Rough figures, taken from calculations and perturbed at random

{"formula": "3C-SiC", "case": "P hopping between interstitial positions, charge state +3", "xc": "approximate DFT-HSE06", "remark": "In r2SCAN a form with the displaced host atom further from the guest, or the host further rearranged, lies up to 0.5 eV below the lowest compact form", "migration barrier (in all three dimensions) [eV]": 1.77}
{"formula": "diamond cubic Si", "case": "(S_Si–Te_Si) defect complex", "xc": "approximate DFT-HSE06", "binding energy (positive if they attract) (Fermi level at mid-gap) [eV]": 2.09}